ML-r²SCAN+rVV10 gives amorphous B59Si26Y15 oxide (remark: a learned potential made the glass) a formation energy relative to the pure elements of -2.86 eV atom⁻¹.
ML-r2SCAN predicts that amorphous Al66Ca26Ti5W3 (remark: a learned potential made the glass) has a formation energy relative to the pure elements of -0.08 eV atom⁻¹.
ML-r2SCAN gives Fe$_{67}$Hf$_{3}$B$_{30}$ metallic glass (remark: a learned potential made the glass) a formation energy relative to the pure elements of -0.03 eV atom⁻¹.
ML-r²SCAN+rVV10 gives amorphous Ti72Ge23W5 oxide (remark: a learned potential made the glass) a formation energy relative to the pure elements of -2.85 eV atom⁻¹.
ML-r²SCAN+rVV10 predicts that amorphous Ti47Al29Ba16Ta8 oxide (remark: a learned potential made the glass) has a formation energy relative to the pure elements of -3.30 eV atom⁻¹.
ML-r²SCAN+rVV10 gives amorphous 39.9La$_{2}$O$_{3}$·60.1BaO (remark: a learned potential made the glass) a formation energy relative to the pure elements of -3.30 eV atom⁻¹.
ML-r²SCAN+rVV10 gives amorphous Ti54Y23Si23 oxide (remark: a learned potential made the glass) a formation energy relative to the pure elements of -3.37 eV atom⁻¹.
ML-r²SCAN+rVV10 predicts that amorphous Si46Ca25N17Ti12 oxynitride with 42% N (remark: a learned potential made the glass) has a formation energy relative to the pure elements of -2.23 eV atom⁻¹.